# Predictions of a model fitted to DFT for possibly hypothetical materials

At the ML-r2SCAN+rVV10 with HSE06 band edges level, rutile-type germanium dioxide (110) with a CuZn(110) overlayer shows an electron barrier of 0.63 eV.